Machine-learning estimates for known or invented materials.

film of cubic TiRe(100) on hexagonal InN(11-20); ML-r2SCAN+rVV10 (remark: this method failed a lab check); W_sep: 3.92 J m⁻²
film of cubic Bi12GeO20(100) on tetragonal HfO2(001); ML-r2SCAN+rVV10 (remark: this method failed a lab check); W_sep: 1.13 J m⁻²